Crystal, Space group, Theory, Log moment slope with log volume
tetragonal Cr₄Si₈Sn₃Mo₁₅, P4/mmm, ML-r2SCAN, 2.56
orthorhombic LiOsSF₃, Cmcm, ML-r2SCAN, 0.26
Sc2Ni5AlB2, P4/mbm, ML-r2SCAN, 4.66
monoclinic LaScVNi₃P₅, P2₁/m, ML-r2SCAN, 2.35
SiMo3Pt3F22, P-1, ML-r2SCAN, 0.04
monoclinic Mn₃SiO₈, C2/c, ML-r2SCAN+U, 0.58
Cs4CoTiO6, C2/m, ML-r2SCAN+U, 0.01
Zr3CoGe3Si2, P-62m, ML-r2SCAN, 2.84